Estimates, from a fitted model

Properties of IrO
ML-estimated Young's modulus: 240 GPa

Properties of AgH<sub>8</sub>B<sub>6</sub>N<sub>4</sub>
ML-estimated Young's modulus: 29 GPa

Properties of Ti<sub>0.93</sub>V<sub>0.07</sub>C (space group Fm-3m)
ML-estimated Young's modulus: 460 GPa